Surrogate-model predictions

[estimated HSE] monoclinic HfO2 [P21/c], In on Hf's site next to interstitial Na: Eb (neutral defects, positive means attraction) = 5.45 eV